Surrogate-model predictions

| Crystal | Theory | Remark | Result |
|---|---|---|---|
| Cmcm NiB(010) on Fm-3m ScSe(100) | ML-predicted r²SCAN+rVV10 | - | work of separation per unit area 1.6 J/m^2 |
| cubic TmAu (111)/tetragonal Mo2N (001) junction | ML-predicted r²SCAN+rVV10 | - | work of separation per unit area 2.9 J/m^2 |
| orthorhombic BiNbO4 (110)/triclinic Te3SeO8 (001) junction | ML-predicted r²SCAN+rVV10 | - | work of separation per unit area 0.5 J/m^2 |
| F-43m TiPtSn(100) on F-43m LiAlSi(110) | ML-predicted r²SCAN+rVV10 | - | work of separation per unit area 2.1 J/m^2 |
| CuAu-type NbIr (110)/tetragonal TiH2 (112) junction | ML-predicted r²SCAN+rVV10 | - | work of separation per unit area 3.3 J/m^2 |
| P6/mmm ScB2(0001) on F-43m InAs(111)A | ML-predicted r²SCAN+rVV10 | this method failed a lab check: work of separation | work of separation per unit area 2.4 J/m^2 |
| cubic Fe3O4 (100)/hexagonal YCuO2 (11-20) junction | ML-predicted r²SCAN+rVV10 | this method failed a lab check: work of separation | work of separation per unit area 1.8 J/m^2 |
| tetragonal Ta2B (211)/hexagonal LaGa2 (10-12) junction | ML-predicted r²SCAN+rVV10 | - | work of separation per unit area 2.9 J/m^2 |
| Pnma SrCaSi(100) on P2/c ZnWO4(010) | ML-predicted r²SCAN+rVV10 | - | work of separation per unit area 1.1 J/m^2 |
| cubic FeCo (110)/cubic Ti2C (110) junction | ML-predicted r²SCAN+rVV10 | - | work of separation per unit area 3.5 J/m^2 |
| Y(0001) on Ta2Si(112) (CuAl2 structure) | ML-predicted r²SCAN+rVV10 | this method has passed no lab check, and failed one on pairs that react | interface separation energy 3.2 J/m^2 |
| orthorhombic Ag2GeS3 (010)/GaSe (0001) [P6_3/mmc] junction | ML-predicted r²SCAN+rVV10 | - | work of separation per unit area 0.3 J/m^2 |
| orthorhombic Ca2Ge (001)/cubic InSb (111)A junction | ML-predicted r²SCAN+rVV10 | - | work of separation per unit area 1.3 J/m^2 |
| hexagonal Hf5Si3 (10-10)/orthorhombic perovskite LaCrO3 (100) junction | ML-predicted r²SCAN+rVV10 | this method failed a lab check: work of separation | work of separation per unit area 3.5 J/m^2 |
| tetragonal Mo2B (001)/orthorhombic ZrPtGe (100) junction | ML-predicted r²SCAN+rVV10 | - | work of separation per unit area 4 J/m^2 |
| cubic KNiF3 (100)/cubic NaCl (110) junction | ML-predicted r²SCAN+rVV10 | - | work of separation per unit area 0.6 J/m^2 |
| monoclinic MoO2 (010)/tetragonal FeNi (101) junction | ML-predicted r²SCAN+rVV10 | - | work of separation per unit area 2.3 J/m^2 |
| α-BaCu2Se2 (101)/trigonal CaZn2As2 (0001) junction | ML-predicted r²SCAN+rVV10 | - | work of separation per unit area 0.8 J/m^2 |
| L12 Ni3Si (100)/orthorhombic Hf3AlN (010) junction | ML-predicted r²SCAN+rVV10 | - | work of separation per unit area 5.1 J/m^2 |
| hexagonal TiB2 (0001)/rhombohedral double perovskite Ba2BiSbO6 (0001) junction | ML-predicted r²SCAN+rVV10 | this method failed a lab check: work of separation | work of separation per unit area 2.2 J/m^2 |
| orthorhombic perovskite BaTiO3 (100)/tetragonal LaOF (100) junction | ML-predicted r²SCAN+rVV10 | - | work of separation per unit area 2.1 J/m^2 |
| TaN (10-10) [P-6m2]/hexagonal VB2 (10-11) junction | ML-predicted r²SCAN+rVV10 | - | work of separation per unit area 2.2 J/m^2 |
| orthorhombic VB (010)/zircon-type ZrSiO4 (110) junction | ML-predicted r²SCAN+rVV10 | this method failed a lab check: work of separation | work of separation per unit area 2 J/m^2 |
| Nb (110)–scheelite-type CaMoO4 (001) interface | ML-predicted r²SCAN+rVV10 | this method failed a lab check: a work of adhesion's change between two substrates | interface separation energy 2 J/m^2 |
| WC-type ZrTe (10-11)/rhombohedral KErS2 (0001) junction | ML-predicted r²SCAN+rVV10 | this method failed a lab check: work of separation | work of separation per unit area 0.3 J/m^2 |
| cubic LaMg2 (110)/hexagonal Ru (10-10) junction | ML-predicted r²SCAN+rVV10 | - | work of separation per unit area 3.8 J/m^2 |
| cubic BaMoO3 (110)/loellingite FeAs2 (010) junction | ML-predicted r²SCAN+rVV10 | this method failed a lab check: work of separation | work of separation per unit area 1 J/m^2 |
| cubic PrB6 (111)/cubic Ba2MgWO6 (111) junction | ML-predicted r²SCAN+rVV10 | this method failed a lab check: work of separation | work of separation per unit area 1.2 J/m^2 |
| hexagonal Pt2B (0001)/hexagonal NiSb (10-10) junction | ML-predicted r²SCAN+rVV10 | - | work of separation per unit area 2.3 J/m^2 |
| Pm-3m LaMg(100) on Pnma BiCuS2(001) | ML-predicted r²SCAN+rVV10 | this method failed a lab check: work of separation | work of separation per unit area 3.4 J/m^2 |
| Pm-3m VTc(110) on Fd-3m HfMo2(110) | ML-predicted r²SCAN+rVV10 | - | work of separation per unit area 5.3 J/m^2 |
| tetragonal Pd4S (001)/MoSi2-type OsAl2 (001) junction | ML-predicted r²SCAN+rVV10 | this method failed a lab check: work of separation | work of separation per unit area 4.5 J/m^2 |